Estimates, from a fitted model

For each compound: ML-estimated band gap [eV]; ML-estimated zero-frequency dielectric constant
Mg₀.₉Mn₀.₁O is 5.3 10.8
Cd₃Ge₃Na₂O₁₀ is 3.6 8.2
Ag4.7Ba6Sn2.3S16 is 2.1 14.7
Ca₀.₉Eu₀.₁Mg₂As₂ is 1.6 14.4
BaMg1.9Cd0.1P2 (P-3m1) is 1.9 14.4
CoTeP₂ is 0.42 23.1
Fe2Se3O8 is 2.7 9.5
Eu₃Al₂P₄ is 0.9 14.8
Rb₂PdBr₄ (rubidium tetrabromopalladate) is 1.8 4.96
NaTc₀.₉Hf₀.₁O₄ is 3.1 7.5
Cr₂P₄S₁₃ (P1̄, no. 2) is 1.5 7.8
Lu₀.₂Dy₀.₈AsO₄ is 5.5 9.5
FeH₆C₂SeBr₃ is 2.4 4.66
CsGd(SiO₃)₂ (Pnma, no. 62) is 6.2 8.5
K₂Sm₂Na₂Se₅ is 2.4 11.5
Ga₃CuSb₂Te₂ (P4̄m2, no. 115) is 0.8 14.0